Machine-learning estimates, not calculations

ML-estimated hybrid DFT (HSE06) predicts that Ge on C's site next to Pt on C's site in C (space group Fd-3m) (remark: shallow levels aren't counted) has an ε(2-/-) − Ev of 4.39 eV.
ML-estimated hybrid DFT (HSE06) gives the gallium-rhenium pair (Ga_{O}–Re_{Zn}) in InGaZnO4 (IGZO) (space group P2/m) (ordered mixed crystal) (remark: shallow levels aren't counted) an Ec − ε(3+/4+) of 2.18 eV.
ML-hybrid DFT (HSE06) predicts that the lutetium-scandium pair (Lu_{Mg}–Sc_{Mg}) in periclase (magnesium oxide) has a binding energy of the complex (isolated defects minus complex) for neutral pair from neutral constituents of 0.6 eV.
surrogate hybrid DFT (HSE06) predicts that the cadmium-hafnium pair (Cd_{Hf}–Hf_{Zr}) in ordered Hf0.5Zr0.5O2 (space group Pc) (ordered mixed crystal) has a binding energy of the complex (isolated defects minus complex) for Cd_{Hf} (q = -2) + Hf_{Zr} (q = -2) → (Cd_{Hf}-Hf_{Zr}) (q = -4) of -0.09 eV.
surrogate hybrid DFT (HSE06) gives the boron-lithium pair (B_{Si}–Li_{Si}) in c-silicon a binding energy of the complex (isolated defects minus complex) for Fermi energy at the conduction band edge of -0.12 eV.
ML-predicted hybrid DFT (HSE06) predicts that B on Hf's site next to Sc on Hf's site in HfO2 (space group Pca21) has a binding energy of the complex (isolated defects minus complex) for B_{Hf} (q = -2) + Sc_{Hf} (q = -1) → (B_{Hf}-Sc_{Hf}) (q = -3) of -0.11 eV.
ML-predicted hybrid DFT (HSE06) predicts that the carbon-nickel pair (C_{Al}–Ni_{i}) in sapphire (alumina) has a binding energy of the complex (isolated defects minus complex) for Fermi energy at the conduction band edge of 3.74 eV.
ML-hybrid DFT (HSE06) predicts that the magnesium-silicon pair (Mg_{Sn}–Si_{Sn}) in α-tin monoxide (remark: shallow levels aren't counted) has an ε(2-/0) − Ev of 0.51 eV.